Estimates from a network trained on simulations for materials that may not exist (not calculations)

We ran ML-r²SCAN+rVV10 on Li2CdTe2 (R3m) and found that its mean electron effective mass is 0.187 electron masses.

When SbAuSnTe3 (P21/m, No. 11) is calculated with ML-r²SCAN+rVV10, the mean electron effective mass is 0.225 electron masses.

We ran ML-r2SCAN on CsTiF3 (cesium titanium fluoride) (Cmcm, No. 63) and found that its mean electron effective mass is 4.3 electron masses.

When Ga3GeSe4 (P63mc) is calculated with ML-r²SCAN+rVV10, the mean electron effective mass is 0.34 electron masses.

We ran ML-r²SCAN+U on TmInFeO4 (C2/c) and found that its mean electron effective mass is 0.37 electron masses.

When In4Sc4Mg2Sb2O19 (Imma, No. 74) is calculated with ML-r2SCAN, the mean electron effective mass is 0.39 electron masses.

We ran ML-r2SCAN on Ta12TeO33 (C2, No. 5) and found that its mean electron effective mass is 1.06 electron masses.

We ran ML-r2SCAN on ZnLi2SeS (R3m, No. 160) and found that its mean electron effective mass is 0.247 electron masses.

We ran ML-r2SCAN on Y3AlS6 (Cmc21) and found that its mean electron effective mass is 0.90 electron masses.

When Rb2NaBiI6 (rubidium sodium bismuth iodide) (C2/c, No. 15) is calculated with ML-r²SCAN+rVV10, the mean electron effective mass is 0.88 electron masses.

We ran ML-r²SCAN+rVV10 on C8H10Cl2Sb2Ru (P-1, No. 2) and found that its mean electron effective mass is 2.41 electron masses.

When Bi3RbO4Br2 (Amm2, No. 38) is calculated with ML-r2SCAN, the mean electron effective mass is 0.50 electron masses.

When PbTiO3 (lead titanium oxide) (P63mc, No. 186) is calculated with ML-r2SCAN, the mean electron effective mass is 1.39 electron masses.

We ran ML-r2SCAN on BaSrCu2S3 (barium strontium copper sulfide) (R3m, No. 160) and found that its mean electron effective mass is 0.55 electron masses.

When CsRb2Mg2Cl7 (I4/mmm) is calculated with ML-r²SCAN+rVV10, the mean electron effective mass is 0.44 electron masses.

When Rb2AgAuS2 (rubidium silver gold sulfide) (C2/m, No. 12) is calculated with ML-r²SCAN+rVV10, the mean electron effective mass is 0.50 electron masses.

When Sr3CdIr2O10 (strontium cadmium iridium oxide) (P21/c, No. 14) is calculated with ML-r2SCAN, the mean electron effective mass is 4.6 electron masses.

We ran ML-r²SCAN+rVV10 on AcLiOBr2 (P41212, No. 92) and found that its mean electron effective mass is 0.56 electron masses.

When AgNbYB2O8 (C2/c, No. 15) is calculated with ML-r2SCAN, the mean electron effective mass is 6.0 electron masses.

We ran ML-r2SCAN on Gd9GePbO17 (R3m, No. 160) and found that its mean electron effective mass is 2.02 electron masses.

When Ba3Mg2Cu2P4 (barium magnesium copper phosphide) (P-3m1, No. 164) is calculated with ML-r2SCAN, the mean electron effective mass is 0.68 electron masses.

We ran ML-r²SCAN+rVV10 on PaHCl6 (P-1, No. 2) and found that its mean electron effective mass is 29 electron masses.

We ran ML-r²SCAN+rVV10 on C17H12Cl2O (P-1, No. 2) and found that its mean electron effective mass is 6.3 electron masses.

We ran ML-r²SCAN+rVV10 on B24H28Te2 (P-1) and found that its mean electron effective mass is 3.2 electron masses.

When Y4CaBaGe2S10 (P3, No. 143) is calculated with ML-r2SCAN, the mean electron effective mass is 0.80 electron masses.

We ran ML-r²SCAN, without spin-orbit coupling, over all directions on SrLa4Ti4O15 (strontium lanthanum titanium oxide) (P3c1, No. 158) and found that its mean electron effective mass is 3.3 electron masses.

When C4H5GdN2O7S (P21/c) is calculated with ML-r²SCAN+rVV10, the mean electron effective mass is 14.4 electron masses.

We ran ML-r2SCAN on Ba2LiB5O10 (P21/m, No. 11) and found that its mean electron effective mass is 0.69 electron masses.

We ran ML-r2SCAN on Br2F5 (P-1, No. 2) and found that its mean electron effective mass is 3.0 electron masses.

When Tl2Ac2Ti3O10 (I4/mmm) is calculated with ML-r²SCAN+rVV10, the mean electron effective mass is 0.70 electron masses.

We ran ML-r²SCAN+rVV10 on Rb2CsGe2Br7 (P21, No. 4) and found that its mean electron effective mass is 0.40 electron masses.

We ran ML-r²SCAN+rVV10 on NaTaTeI4 (C2) and found that its mean electron effective mass is 1.05 electron masses.